# A fitted model's guesses for known or invented materials (not calculations)

Calculations on Sn substituting for B (Sn_B) in CaPd(BO3)2 (R-3, No. 148) with ML-r²SCAN with HSE06 band edges (remark: further charges may be stable) yield a transition level above valence band (0/-1) of 2.76 eV.